Estimated by a model fitted to DFT

Crystal	Symmetry	Case	Theory	Remark	Result
corundum (Al2O3)	-	Be on Al's site next to Ge on Al's site	ML-estimated HSE06	shallow levels aren't counted	+1/0 thermodynamic level below the CBM 7.41 eV
InGaZnO4	P2/m	complex of As in place of one Zn atom and Se replacing an O atom, an ordered alloy	ML-predicted HSE06	shallow levels aren't counted	transition level below conduction band (+3/+2) 1.29 eV
hexagonal GaN	-	interstitial Be next to interstitial Mn	ML-predicted HSE06	shallow levels aren't counted	+2/+1 transition level relative to the CBM (downward) 0.32 eV
diamond (C)	-	F_i-N_i pair	ML-estimated HSE06	shallow levels aren't counted	energy of the 0/-1 transition below the conduction band bottom 2.27 eV
c-Si	-	complex of the Si vacancy and an extra, interstitial Mn atom	surrogate HSE06	shallow levels aren't counted	transition level below conduction band (+1/0) 0.78 eV
4H-SiC	-	P_C substitutional defect and K at an interstitial site on neighbouring sites	ML-HSE06	shallow levels aren't counted	CBM-referenced depth of ε(+2/0) 0.17 eV
rock-salt MgO	-	N on O's site next to interstitial Cu	ML-estimated HSE06	shallow levels aren't counted	energy of the +2/+1 transition below the conduction band bottom 5.39 eV
polar orthorhombic HfO2	-	Ti on Hf's site next to W on Hf's site	ML-predicted HSE06	shallow levels aren't counted	distance of the -4/-5 level below the conduction band 0.48 eV